These calculated values have been blurred a little, so none is exact

Compound, Space group, Case, Theory, Remark, Result
θ-Al2O3, -, H interstitial directly beside a single O vacancy, approximate HSE06, -, binding energy (positive if they attract) (between neutral defects) 2.06 eV
4H-SiC, -, complex of substitutional Al on the Si sublattice and N replacing a C atom, approximate HSE06, -, E_B (neutral) 3.68 eV
monoclinic ZrO2, -, Si on Zr's site next to interstitial H, approximate HSE06, -, binding energy (positive if they attract) (Si_Zr(0) + H_i(-1) → Si_Zr–H_i(-1)) 1.45 eV
monoclinic HfO2, P21/c, nearest-neighbor pair of a H interstitial and W at a Hf site, approximate HSE06, -, ε(+1/0) referenced to the valence band edge 3.42 eV
silicon, -, nearest-neighbor pair of Te in place of one Si atom and a Te_Si substitution, approximate HSE06, -, thermodynamic charge transition level (+1/0) from the valence band 0.67 eV
α-quartz SiO2, P3221, As at a site normally held by Si as a nearest neighbour of Hf on the Si sublattice, approximate HSE06, As_Si–Hf_Si(-1) has rearranged away from the named sites; the host may rearrange around As_Si–Hf_Si(-1), thermodynamic +1/-1 level above the valence band 4.06 eV
"crystalline InGaZnO4, with Ga and Zn ordered in rows", -, +2 state of Ca atom at an interstitial site, approximate HSE06, -, energy barrier for diffusion (excluding formation) (along [0 1 0]) 1.09 eV
"SiGe, ordered as zinc blende (the real alloy is random)", -, B on Si's site next to interstitial O, approximate HSE06, B_Si(-1) can rearrange into a lower defect, pair binding energy for a Fermi level at the conduction band's bottom 0.09 eV
wurtzite BeO, -, nearest-neighbour configuration of one B atom in place of a host Be atom and a single O vacancy, approximate HSE06, B_Be–v_O can rearrange into a lower defect, transition level above valence band (+3/+1) 3.6 eV
bixbyite In2O3, Ia-3, Si_In-Si_In pair, approximate HSE06, -, pair binding energy at total charge +3 0.89 eV
monoclinic Ga2O3, -, Mg on Ga's site next to a vacancy of Ga, approximate HSE06, Mg_Ga–v_Ga(+1) can rearrange into a lower defect; the host may rearrange around Mg_Ga–v_Ga(+1); Mg_Ga–v_Ga can rearrange into a lower defect; v_Ga(+1) can rearrange into a lower defect; the host may rearrange around v_Ga(+1); v_Ga can rearrange into a lower defect, energy released by the reaction Mg_Ga(0) + v_Ga(+1) → Mg_Ga–v_Ga(+1) 0.13 eV
wurtzite GaN, P63mc, first-neighbour pair formed by O at a site normally held by N and F at a site normally held by N, approximate HSE06, -, binding energy with pair and constituents neutral -0.18 eV
diamond, -, Mg occupying one C site and Sn occupying one C site on neighbouring sites, approximate HSE06, -, position of the +1/0 level above the VBM 0.47 eV